Neural-network predictions for possibly hypothetical materials

Mo6OsPt (Pm-3) by ML-r2SCAN -> estimated electronic band gap 0.00 eV